Estimates, from a fitted model

Columns: ML-estimated enthalpy of formation [eV per atom]; ML-estimated bulk modulus [gigapascals]
Mg$_{0.8}$Zn$_{0.2}$O is -2.85 158
KRb2CeCl6 (potassium rubidium cerium chloride) is -2.44 17.8
OsMn$_2$ (space group P6$_3$/mmc) is -0.04 221
CaMg(GeO$_3$)$_2$ is -2.60 107
Li$_2$Ta$_4$O$_{11}$ is -2.99 141
Zn$_3$Cr$_6$Mo$_2$O$_{16}$ is -2.17 185
ErOF is -4.23 145
La$_{0.2}$Dy$_{0.8}$CoO$_{2.992}$ is -2.64 196
Nb$_{0.832}$B$_{1.9}$F$_{0.1}$ is -0.77 279
KCrF$_4$ is -3.09 51
PdBr$_4$ is -0.26 14.6
ErTl3O3 is -1.75 38.7
Rb$_4$In$_9$ (space group P2$_1$/m) is -0.22 21.0
K$_4$O$_3$ is -1.28 34.7
CuSiPt$_2$ is -0.50 216
Eu$_2$S$_3$ is -2.18 81